We used a machine-learned model to estimate what the named method would give for every value below; these are not calculations or measurements. Some random noise has been added.

This section concerns zirconium at an interstitial site added to a cluster of one B substituted next to a vacancy in α-Ge, whose trapping energy (energy released when the neutral cluster binds one more neutral interstitial) in estimated HSE is 3.9 eV.
Note on B on Si's site next to Mo on Si's site in diamond cubic Si (Fd-3m): binding energy (positive if they attract) (between neutral defects) with estimated HSE is 1.1 eV.
The estimated HSE interstitial trapping energy (energy before capture minus energy after, neutral charge states throughout) for an extra molybdenum atom between lattice sites added to a vacancy with three N on neighbouring lattice sites in diamond-cubic Ge (Fd-3m) is 3.4 eV.
Next is a complex of a substitutional molybdenum impurity and interstitial cobalt in Si, where estimated HSE puts the binding energy E_b (energy released on pairing) for neutral pair from neutral constituents at 1.43 eV.
Next is a cluster of two Zn and two B substituted next to a vacancy in diamond cubic Si (Fd-3m), where estimated HSE puts the total association energy (energy released when the vacancy and all dopants come together, all species neutral) at 4.7 eV.
Note that the estimated HSE binding energy (positive if they attract) (between neutral defects) for a defect pair of a Li substitutional and a Nb substitutional (LiGe–NbGe) in diamond-cubic Ge is about 2.5 eV.
Next is the complex formed when one oxygen atom in an interstitial position joins the dopant-decorated vacancy BeV in diamond-cubic Ge (Fd-3m, no. 227) (remark: all defects neutral), where estimated HSE puts the stepwise interstitial binding energy at 2.55 eV.
Based on estimated HSE, the interstitial trapping energy (energy before capture minus energy after, neutral charge states throughout) for scandium at an interstitial site added to a single SV defect in silicon (Si) is estimated at 3.56 eV.
For a single In2V defect in diamond cubic Si after capturing the zinc interstitial, the estimated HSE capture energy (drop in energy on adding one neutral interstitial to the neutral cluster) is 3.3 eV.
With exchange and correlation described by estimated HSE, the association energy for neutral pair from neutral constituents (energy released on pairing) for Cu on Ge's site next to interstitial Al in zinc-blende SiGe (F-43m, an ordered alloy) is 3.1 eV.
For the Br_Ge–O_Si pair in zinc blende SiGe (ordered alloy phase), estimated HSE gives the complex binding energy (neutral pair from neutral constituents, > 0 is attractive) as about 2.9 eV.
